Estimates, from a fitted model

compound | ML-estimated bandgap [eV]
TeRh2O6 [P-1, triclinic]: 1.51
RhPSe: 1.15
BaNiSO: 1.03
Zn2SiSe4: 2.96
Cs0.7Rb0.3PbI3: 1.92
Ti1.14Fe0.86O3: 1.41
CsSn0.96Ge0.04Br3: 1.80
Tb2As3H3O9: 4.61
Ag2Cd0.85S4SnZn0.15: 1.83
ScF2.98N0.02: 8.58
KErSe1.2S0.8: 3.37
Cs0.96K0.04Lu7Se11: 1.72
Gd4Bi2O9: 3.25
La2MnS2O2: 2.06
Li4.96Na0.04NBr2 [Immm, orthorhombic]: 2.95
Rb2AgBi0.3Sb0.7I6: 1.70